Machine-learning estimates for materials that may not exist (not calculations).

When CoP2 in Fd-3m is calculated with ML-r2SCAN meta-GGA, the longitudinal sound speed is 8.1 km/s.

When CrTaO₄ in Pbcn is calculated with ML-r2SCAN+U, the transverse sound speed is 3.9 km/s.

When CsSnBi in Pnma is calculated with ML-r2SCAN meta-GGA, the distance to the next valence band is 0.01 eV.

We ran ML-r2SCAN+rVV10 on Pnnm OsP2(001) on P-43m Cu3NbSe4(100) and found that its interface dipole is 0.7 eV.

When Ir₄AlN₃ in P6₃/mmc is calculated with ML-r2SCAN meta-GGA, the elastic constant (C12) is 203 GPa.

When Ca₃MnTe₄ in Pmn2₁ is calculated with ML-r2SCAN+rVV10, the universal anisotropy index is 2.2.

We ran ML-r2SCAN+rVV10 on ZnIn₂Te₃S in P1 and found that its electron density of states mass is 0.16 m_e.

We ran ML-HSE06 hybrid DFT on Cs₂Rb₆Nb₄C₃O₂₀ in P2₁/c and found that its estimated least direct gap is 4.8 eV.

When Zr10Sc8Co3Pt in P6/mmm is calculated with ML-r2SCAN meta-GGA, the cohesive energy is 5.2 eV/atom.

When PtCSb in P4/nmm is calculated with ML-r2SCAN meta-GGA, the interband ε2 (0.75 eV) is 18.

When Ti₅As₄ in P6₃/mcm is calculated with ML-r2SCAN meta-GGA, the volume is 16 Å³ per atom.

We ran ML-r2SCAN meta-GGA on Ba₄Ra₂O in I4/mmm and found that its elastic constant (C11) is 28 GPa.

We ran ML-r2SCAN+rVV10 on CsRbAgAs in P2₁/m and found that its hole density of states mass is 3.4 m_e.

We ran ML-r2SCAN meta-GGA on LaAu₄Sn₁₂ in Im3̄ and found that its interband ε2 (1 eV) is 53.

When La₂MgPb in Fm3̄m is calculated with ML-r2SCAN meta-GGA, the formation energy with spin-orbit coupling is -0.4 eV/atom.

We ran ML-r2SCAN+rVV10 on PdMoO(SeO₃)₂ in R3̄m and found that its minimum lattice thermal conductivity is 0.75 W/(m K).

We ran ML-r2SCAN meta-GGA on Na₃Fe₂Cu₃BiF₁₂ in Pbca and found that its electron mass (along c) is 6 m_e.

When Pt3Ga8 in C2/m is calculated with ML-r2SCAN meta-GGA, the formation energy with spin-orbit coupling is -0.4 eV/atom.

We ran ML-r2SCAN+U and HSE06 on Li₄CoMnO₆ in C2 and found that its birefringence is 0.47.

We ran ML-r2SCAN+rVV10 on ScHgP₂C₄IN₈ in P2₁/m and found that its Young's modulus is 35 GPa.

We ran ML-r2SCAN meta-GGA on Ba₂Ni₃In₄Ge in P4̄m2 and found that its daylight through a 10 nm film is 33 %.

We ran ML-r2SCAN+rVV10 on a Nb₄AlC₃(0001) (P6₃/mmc)/NbGa₃(001) (I4/mmm) junction and found that its shortest distance across is 2.7 Å.

We ran ML-r2SCAN meta-GGA on Zn2Pt in Cmmm and found that its interband ε2 (2 eV) is 12.

We ran ML-r2SCAN meta-GGA on AcNi₁₂B₆ in P4mm and found that its reflectance (550 nm) is 54 %.